Surrogate-model predictions

theta-alumina, sulfur substituting for oxygen adjacent to scandium substituting for aluminum | estimated HSE06 | binding energy (positive if they attract) (S_O(+3) + Sc_Al(0) → S_O–Sc_Al(+3)) 0.5 eV
monoclinic IGZO in P2/m, #10, hafnium substituting for indium adjacent to antisite oxygen on the indium sublattice, an ordered alloy | ML-HSE06 | binding energy (positive if they attract) (Fermi level at the valence band's top) -0.11 eV
gallium phosphide, aluminum substituting for gallium adjacent to aluminum substituting for gallium | estimated HSE06 | binding energy (positive if they attract) (Fermi level at the valence band's top) -0.01 eV
alpha-quartz germanium dioxide in P3$_{1}$21, #152, interstitial cobalt atom adjacent to an interstitial nitrogen atom | estimated HSE06 (remark: shallow levels aren't counted) | transition level below conduction band (+3/+2) 4.6 eV
tetragonal tin monoxide, carbon substituting for tin adjacent to silicon substituting for tin | ML-HSE06 (remark: shallow levels aren't counted) | transition level above valence band (+2/0) 0.29 eV
monoclinic hafnium oxide, Ru$_\text{i}$ migration, 2+ charge state | ML-r²SCAN | migration barrier 3.62 eV
alpha-quartz SiO2 in P3221, Mg on Si's site next to Zn on Si's site | surrogate HSE06 (remark: shallow levels aren't counted) | transition level above valence band (-3/-4) 4.87 eV
gallium nitride, niobium substituting for gallium adjacent to an interstitial lithium atom | ML-predicted HSE06 (remark: shallow levels aren't counted) | transition level above valence band (+2/+1) 2.13 eV